Estimated by a model fitted to DFT

When diffusion of interstitial germanium in SnO2 (stannic oxide) (P4_2/mnm) (rutile, neutral) is calculated with surrogate r2SCAN, the migration barrier is 0.69 eV.